# Estimates from a network trained on simulations for materials that may not exist (not first-principles results)

At the ML-HSE06 + spin-orbit coupling level, the GaAs₀.₇₅Sb₀.₂₅/GaAs heterojunction, strained to InP (001) (remark: this method failed a lab check) shows a valence band step from the second layer to the first layer of 0.14 eV. According to ML-HSE06 + spin-orbit coupling, Al0.875Ga0.125N/In0.125Al0.875N on GaN(0001) (remark: this method failed a lab check) has a valence band step from the second layer to the first layer of -0.04 eV. According to ML-HSE06 + spin-orbit coupling, the AlP₀.₀₆₂₅Sb₀.₉₃₇₅/GaSb heterojunction, strained to GaSb (001) (remark: this method failed a lab check) has a valence band step from the second layer to the first layer of -0.50 eV. At the ML-HSE06 + spin-orbit coupling level, the Hg₀.₁₂₅Cd₀.₈₇₅S₀.₆₈₇₅Se₀.₂₅Te₀.₀₆₂₅/InP heterojunction, strained to InP (001) (remark: this method failed a lab check) shows a valence band step from the second layer to the first layer of -0.36 eV.